Calculated results with some random noise added

* Pt, H in interstitial configuration, fcc: approximate r2SCAN energy barrier for diffusion (excluding formation) (in all three dimensions) 0.58 eV
* BAs [F-43m], interstitial Ta diffusion, zinc-blende, charge +1: approximate r2SCAN diffusion barrier (in all three dimensions) 3.03 eV
* α-quartz SiO2, Sn on Si's site next to interstitial Na: approximate HSE06 (remark: the host may rearrange around Sn_Si–Na_i(-1); the host may rearrange around Na_i(-1)) energy gain upon Sn_Si(0) + Na_i(-1) → Sn_Si–Na_i(-1) 4.27 eV
* Si2N2O, Mo_int with charge +2, orthorhombic, unpaired electrons: 4: approximate r2SCAN diffusion barrier (along [0 0 1]) 0.42 eV
* C-type Y2O3, interstitial H atom as a nearest neighbour of the Al_Y substitutional defect: approximate HSE06 binding energy (positive if they attract) (Al_Y(0) + H_i(-1) → Al_Y–H_i(-1)) -0.04 eV
* silicon, As_Si-P_Si pair: approximate HSE06 binding energy (positive if they attract) (Fermi level at the conduction band's bottom) 0.25 eV
* cubic GaP, N_P-O_P pair: approximate HSE06 thermodynamic charge transition level (0/-1) from the valence band 1.35 eV
* W [Im-3m], mobile interstitial C, bcc: approximate r2SCAN activation energy for migration (in all three dimensions) 1.43 eV
* monoclinic ZrO2, first-neighbour pair formed by Ge occupying one Zr site and a vacant O site: approximate HSE06 binding energy (positive if they attract) (Ge_Zr(-2) + v_O(+1) → Ge_Zr–v_O(-1)) 1.62 eV
* α-Al2O3, Ga_Al-O_i pair: approximate HSE06 fixed-charge binding energy for Ga_Al(0) + O_i(+1) → Ga_Al–O_i(+1) 0.62 eV
* β-Si3N4 [P63/m], Mg_Si substitution next to P in place of one Si atom: approximate HSE06 pair binding energy (Mg_Si(0) + P_Si(+1) → Mg_Si–P_Si(+1)) 0.64 eV
* h-BN, C on N's site next to a vacancy of B: approximate HSE06 (remark: C_N–v_B(+1) can rearrange into a lower defect; C_N–v_B can rearrange into a lower defect) transition level for +1/-1 relative to the VBM 3.31 eV
* zinc-blende CdTe, single Na atom replacing Cd with Ag at a site normally held by Cd as its nearest neighbour: approximate HSE06 binding energy (positive if they attract) (Fermi level at mid-gap) -0.77 eV
* rhombohedral LaAlO3, missing La atom beside F replacing an O atom: approximate HSE06 ε(0/-1) above the valence band maximum 0.7 eV
* wurtzite ZnO [P63mc], Li on Zn's site next to interstitial Li: approximate HSE06 (remark: a level of Li_Zn(0) may be missing; Li_Zn probably holds its hole too weakly here) binding energy for all-neutral constituents 3.21 eV
* monoclinic HfO2 [P21/c], Ca replacing a Hf atom next to a N_O substitution: approximate HSE06 E_C − ε(-2/-3) 3.32 eV
* crystalline InGaZnO4, with Ga and Zn ordered in rows, complex of magnesium at a zinc site and an oxygen atom at an interstitial site: approximate HSE06 binding energy of the complex formed via Mg_Zn(0) + O_i(+1) → Mg_Zn–O_i(+1) 0.08 eV
* La2O3, Ca atom at an interstitial site with charge +2, hexagonal: approximate HSE06 diffusion barrier (within the (0 0 1) plane) 1.45 eV
* zinc-blende GaAs, complex of an O atom occupying an As site and Si in place of one Ga atom: approximate HSE06 E_B (neutral) 1.38 eV
* 4H-SiC, Ga occupying one Si site next to a single C vacancy: approximate HSE06 charge-neutral pair binding energy 2.79 eV
* 2H-WSe2 [P63/mmc], complex of P replacing a Se atom and a missing Se atom: approximate HSE06 (remark: P_Se–v_Se(-2) has its parts in two layers) ε(-1/-2) − E_V 1.25 eV
* tetragonal SrTiO3, vacant Ti site beside a missing O atom: approximate HSE06 (remark: sensitive to the host's soft mode; the perfect host can distort, which the reference lacks; the host may rearrange around v_O–v_Ti(+2); a lower state of v_O–v_Ti(+2) may be missing; the host may rearrange around v_O–v_Ti(+1)) CBM-referenced depth of ε(+2/+1) 1.73 eV
* wurtzite GaN, nearest-neighbor pair of O in place of one N atom and Mn substituting for Ga: approximate HSE06 binding energy of the pair in charge state 0 0.96 eV
* 2H-MoS2 [P63/mmc], Ti_Mo-V_S complex: approximate HSE06 position of the -1/-2 level above the VBM 1.07 eV
* B1 MgO, nearest-neighbour configuration of a single Ga atom replacing Mg and Sc on the Mg sublattice: approximate HSE06 neutral-state association energy 1.95 eV
* β-Ga2O3, Ge occupying one Ga site adjacent to a vacancy left by a missing O atom: approximate HSE06 (remark: Ge_Ga–v_O(+3) has rearranged away from the named sites) transition level above valence band (+3/+1) 2.26 eV
* HfZrO4 [Pc], Ti migration by the interstitial mechanism, ordered ferroelectric, charge +4: approximate r2SCAN (remark: The lowest form's or the saddle's largest moves, in the smaller cell and then in HSE06, add up to over 0.8 Å, so HSE06's value is less sure) diffusion barrier (along [1 0 0]) 2.3 eV
* germanium, Ga on Ge's site next to S on Ge's site: approximate HSE06 binding energy (positive if they attract) (between neutral defects) 1.03 eV
* AlN, Ti(i)^+2, wurtzite, unpaired electrons: 2: approximate r2SCAN (remark: r2SCAN's barrier changed by +0.32 eV from the smaller supercell to the larger, so it may not be converged in the cell's size; The lowest form's or the saddle's largest moves, in the smaller cell and then in HSE06, add up to over 0.8 Å, so HSE06's value is less sure) rate-limiting migration barrier (within the (0 0 1) plane) 1.85 eV
* zinc-blende ZnS, N atom at an interstitial site with charge +1, unpaired electrons: 2: approximate r2SCAN (remark: If the spin changes on the way, to 0 unpaired electrons, the barrier in r2SCAN could be as low as 1.32 eV; If the spin changes on the way, to 0 unpaired electrons, the barrier in HSE06 could be as low as 1.35 eV; In r2SCAN, in the smaller cell, this record's own spin lies at only 1.59 eV at the highest saddle of the path with 0 unpaired electrons) diffusion barrier (in all three dimensions) 2.04 eV
* HfSiO4 [I41/amd], oxygen vacancy beside substitutional nitrogen on the oxygen sublattice: approximate HSE06 location of ε(+2/+1) above the valence band edge 2.2 eV
* rutile TiO2, F on O's site next to Mg on Ti's site: approximate HSE06 (remark: sensitive to the host's soft mode; the host may rearrange around F_O–Mg_Ti(+1)) binding energy (positive if they attract) (Fermi level at the host's own trapped hole's level) 0.14 eV